K$_{2}$Li$_{4}$AsP (Amm2, No. 38); ML-r2SCAN; effective hole mass for density of states calculations 2.07 m_e
BaNbO2N (Pmc21); ML-r2SCAN; effective hole mass for density of states calculations 2.48 m_e
CuBa$_{2}$AsO (P2$_{1}$/m, No. 11); ML-r²SCAN+rVV10; effective hole mass for density of states calculations 1.00 m_e
CoZrO4 (P1); ML-r²SCAN+U; effective hole mass for density of states calculations 5.9 m_e
Rb$_{8}$P$_{2}$Se (Immm, No. 71); ML-r²SCAN+rVV10; effective hole mass for density of states calculations 4.2 m_e
P$_{2}$Pd$_{3}$N$_{2}$O$_{3}$ (P1, No. 1); ML-r²SCAN+rVV10; effective hole mass for density of states calculations 2.52 m_e
Ga$_{4}$BeP$_{4}$Se (R3m, No. 160); ML-r2SCAN; effective hole mass for density of states calculations 1.20 m_e
LaMgAsS (R3m, No. 160); ML-r²SCAN+rVV10; effective hole mass for density of states calculations 1.96 m_e
C$_{5}$H$_{12}$F$_{5}$N$_{2}$P (Cc, No. 9); ML-r2SCAN; effective hole mass for density of states calculations 11.7 m_e
La3Nd3Ta2O14 (Pnma); ML-r2SCAN; effective hole mass for density of states calculations 5.2 m_e
BiLiGeS$_{3}$ (P2$_{1}$/m, No. 11); ML-r²SCAN+rVV10; effective hole mass for density of states calculations 1.84 m_e
monoclinic CdRbCsBr4 (P2_1/m, monoclinic); ML-r²SCAN+rVV10; effective hole mass for density of states calculations 3.46 m_e